Estimates, from a fitted model

Columns: ML-estimated bandgap [eV]; ML-estimated Debye temperature [K]; ML-estimated enthalpy of formation from the elements [eV/atom]
SI4: 1.6 101 0.08
PbFe₃Ga₂MnS₈: 1.4 262 -0.76
Si₀.₈Ge₀.₂H₂CCl₂: 5.0 193 -0.64
LaLuO₂.₄S₀.₆: 4.1 348 -3.68
Zn₀.₉₈Hg₀.₀₂Te: 2.1 222 -0.58
ZnAl₀.₅₈Ga₁.₄₂O₄: 5.0 599 -2.45
Ga₂ZnVKO₇: 3.5 362 -2.22
CsMn₀.₈Zn₀.₂P: 1.0 203 -0.61
Zn₀.₀₅Ga₀.₉₇Sb₀.₉₅Te₀.₀₃: 0.75 265 -0.22
SmZnSbTe₄: 0.63 180 -0.77
DyRbCs₂Br₆: 5.3 123 -2.17
LaNa₉Se₆O₂₄ [C2/c]: 4.7 340 -1.64
Zr₁.₇₆₇Hf₀.₀₉₃CuS₄: 1.2 294 -1.51
Ba₀.₄Sr₀.₆I₂H₄O₂: 4.9 178 -1.39
BrCs₀.₇In₀.₃: 3.7 114 -1.64
Pr₃SbO₇: 4.3 434 -3.17
PbZr₀.₁₉Ti₀.₈₁O₃: 3.8 309 -2.55
TlNbRb₂S₄: 2.6 151 -1.15
Cs₃Bi₁.₆Sb₀.₄Cl₉ [P321]: 2.9 141 -1.61
SnS1.54Se0.46: 1.9 216 -0.51
Yb0.75Tm0.25O [Fm-3m]: 0.16 356 -3.29
NiTe₂.₂₈PO₀.₇₂: 0.9 163 -0.39
KCeSiS₃.₉₇Mn₀.₀₃: 2.8 250 -1.72
MgSb₂: 1.0 208 -0.27